Neural-network predictions for known or invented materials

[ML-r2SCAN] RuRh2Hf3 [P-3m1]: DOS at EF = 0.76 per eV per atom
[ML-r2SCAN] Dy2IrSi [I4/mcm]: DOS at EF = 0.599 per eV per atom
[ML-r2SCAN] PdSi4Ge4 [P1]: DOS at EF = 0.0462 per eV per atom
[ML-r2SCAN] Mg3Cu2AuBi3 [P-62m]: DOS at EF = 0.245 per eV per atom
[ML-r2SCAN] Co3Si [Pmmn]: DOS at EF = 0.76 per eV per atom
[ML-r2SCAN] Y2Pt2In [P4/nmm]: DOS at EF = 0.551 per eV per atom
[ML-r2SCAN] Co7In3 [P-3c1]: DOS at EF = 0.684 per eV per atom
[ML-r2SCAN] YRu2GaC [Cmcm]: DOS at EF = 0.694 per eV per atom
[ML-r2SCAN] Zn6Ga8Sn [R-3]: DOS at EF = 0.332 per eV per atom
[ML-r2SCAN] NbHf4 [C2/m]: DOS at EF = 1.14 per eV per atom
[ML-r2SCAN] Ni8Zn2Sn [C2/m]: DOS at EF = 0.82 per eV per atom
[ML-r2SCAN] Sr6Ca2Ga9Pt8 [Fmmm]: DOS at EF = 0.461 per eV per atom